These calculated values have been blurred a little, so none is exact

Q: What does approximate DFT-r2SCAN give for Mo hopping between interstitial positions in monoclinic aluminum oxide (Al₂O₃) (#12) (θ-phase, q = +2, unpaired electrons: 2)?
A: The migration barrier Em in the [0 1 0] direction is 0.71 eV.

Task: estimate the approximate DFT-HSE06 result for Mn migration by the interstitial mechanism in GaAs (F-43m) (zinc-blende, charge +1, unpaired electrons: 4).
Answer: migration barrier for 3D diffusion 0.56 eV

Q: What does approximate DFT-HSE06 give for As migration by the interstitial mechanism in ZrSiO4 (I41/amd) (zircon-type, charge +3)?
A: The migration barrier Em in the [0 0 1] direction is 1.14 eV.

Task: estimate the approximate DFT-r2SCAN result for Ag migration by the interstitial mechanism in Sc2O3 (Ia-3) (bixbyite, charge +1).
Answer: migration barrier for 3D diffusion 1.79 eV

Task: estimate the approximate DFT-r2SCAN result for vacancy-mediated Te diffusion on the As sublattice in cubic aluminum arsenide (AlAs) (#216) (zinc-blende, q = +2) (remark: The guest and the vacancy have formal charges of one sign, so they may repel, and be kept together only by the definition).
Answer: migration barrier for 3D diffusion 2.89 eV

Task: estimate the approximate DFT-r2SCAN result for vacancy-mediated Re diffusion on the Ir sublattice in cubic iridium (Ir) (#225) (fcc).
Answer: migration barrier for 3D diffusion 2.67 eV

Task: estimate the approximate DFT-r2SCAN result for H hopping between interstitial positions in cubic zirconium mononitride (ZrN) (#225) (rock-salt).
Answer: migration barrier for 3D diffusion 0.89 eV

Q: What does approximate DFT-HSE06 give for Si migration by the interstitial mechanism in InP (F-43m) (zinc-blende, charge +2)?
A: The migration barrier for 3D diffusion is 1.08 eV.

Task: estimate the approximate DFT-r2SCAN result for S hopping between interstitial positions in cubic magnesia (MgO) (#225) (rock-salt, q = 0).
Answer: migration barrier for 3D diffusion 1.41 eV

Task: estimate the approximate DFT-r2SCAN result for Hf migration by the interstitial mechanism in AlN (P63mc) (wurtzite, charge +2).
Answer: barrier to migration along the (0 0 1) plane 2.9 eV